Machine-learning estimates, not calculations

| Compound | Method | Remark | Work of separation [J/m²] |
|---|---|---|---|
| trigonal Ti₆O(0001) with a trigonal Co₂AlSi₂(0001) overlayer | ML-r²SCAN+rVV10 | - | 4.43 |
| Pm-3m Cu3Au(100) on I-42d ZnGeP2(110) | ML-r²SCAN+rVV10 | this method failed a lab check: work of separation | 2.21 |
| tetragonal RbAgO(110) with a MgCu2-type YPt₂(110) overlayer | ML-r²SCAN+rVV10 | this method failed a lab check: work of separation | 0.99 |
| TiSi₂(111) (Fddd) with a monoclinic Ni₃Sn₄(201̄) overlayer | ML-r²SCAN+rVV10 | - | 2.38 |
| ruthenium diboride-type RuB₂(210) covered by Co(0001) | ML-r²SCAN+rVV10 | this method has passed no lab check, and failed one on pairs that react | 3.87 |
| rhombohedral Bi₂Te₂S(0001) with a rhombohedral KPrO₂(0001) overlayer | ML-r²SCAN+rVV10 | - | 0.39 |
| tetragonal Hf₂Ge(101) with a tetragonal Pd₄S(001) overlayer | ML-r²SCAN+rVV10 | - | 4.67 |
| rhombohedral SnSb₂Te₄(0001) with a β-Co(111) overlayer | ML-r²SCAN+rVV10 | this method failed a lab check: work of separation | 1.33 |
| R-3m PtCoO2(01-12) on I4/mmm Ba2ZrO4(001) | ML-r²SCAN+rVV10 | this method failed a lab check: work of separation | 0.84 |
| C2/m Nb6C5(11-1) on P4/mmm CuAu(101) | ML-r²SCAN+rVV10 | - | 2.89 |
| hexagonal BN(0001) with a rock-salt NbN(100) overlayer | ML-r²SCAN+rVV10 | this method failed a lab check: work of separation | 0.42 |
| rhombohedral RbLaSe₂(0001) with a hexagonal BN(0001) overlayer | ML-r²SCAN+rVV10 | - | 0.22 |
| orthorhombic AuSn₄(001) with a body-centered cubic V(100) overlayer | ML-r²SCAN+rVV10 | - | 2.98 |
| hexagonal FeSn(0001) with a γ-Ni(111) overlayer | ML-r²SCAN+rVV10 | - | 3.98 |
| rhombohedral RbTmS₂(101̄4) with a rutile-type RuO₂(100) overlayer | ML-r²SCAN+rVV10 | this method failed a lab check: work of separation | 1.02 |
| antifluorite-type Na₂O(111) covered by Cu(001) | ML-r²SCAN+rVV10 | this method failed a lab check: a work of adhesion's change between two substrates | 0.57 |